Machine-learning estimates, not calculations

compound, space group, system, theory, migration barrier [eV]
zinc-blende GaP, No. 216, "La interstitial migration, triply positive", ML-DFT-r2SCAN, 1.47
garnet Y₃Al₅O₁₂, No. 230, "Cr interstitial migration, net charge 0", estimated DFT-HSE06, 0.76